1. cubic ordered Mg1.5Cd0.5SO (space group P2_13, No. 198): ML-hybrid DFT (HSE06) predicted band gap E_g 3.27 eV
2. orthorhombic Ba2SrO3 (space group Immm, No. 71): ML-DFT (r2SCAN) modulus of elasticity in shear 41.5 GPa
3. tetragonal Ba4P2O (space group I4/mmm, No. 139), (103) surface plane, from the bulk band edges: ML-hybrid DFT (HSE06) ionization potential 1.96 eV
4. a-Ge22S13Sb18Si6Te41: ML-r2SCAN+D3 (remark: a learned potential made the glass) predicted bandgap energy with band tails omitted 1.16 eV
5. FeHoO3 (space group Pna21), at 300 K: ML-DFT (r2SCAN) monoisotopic lattice thermal conductivity 4.9 W/(m·K)
6. In0.4375Al0.375Ga0.1875P/InAs on GaP(001): ML-HSE06 + spin-orbit coupling (remark: this method failed a lab check) conduction band offset ΔE_c (positive if lower in In0.4375Al0.375Ga0.1875P) -0.68 eV
7. a-La0.9Hf0.1O1.13N0.28/Ge7Sn interface: ML-r2SCAN with hybrid band edges (remark: a learned potential made the glass; this method failed a lab check) conduction band discontinuity (barrier for electrons) 2.34 eV
8. cubic SnTe (111)/cubic AlAs (110) junction: ML-r2SCAN+rVV10 (remark: this method failed a lab check) interface separation energy 0.48 J m⁻²
9. a-SiO2-La2O3-Nb2O5-Al2O3 (14 mol% La2O3, 9.6 mol% Nb2O5 and 3.8 mol% Al2O3, balance SiO2): an ML model of a learned potential ρ 3.60 g/cm^3
10. a-Zr0.7P0.3O2.15/GaAs interface: ML-r2SCAN with hybrid band edges (remark: a learned potential made the glass; this method failed a lab check) conduction band discontinuity (barrier for electrons) 2.10 eV
11. amorphous Nb82Ti12Zr6: ML-DFT (r2SCAN) (remark: a learned potential made the glass) ΔE_f 0.17 eV atom⁻¹
12. rhombohedral KPd2S3 (space group R-3m, No. 166): ML-DFT (r2SCAN) electronic contribution to the dielectric constant from r2SCAN 8.4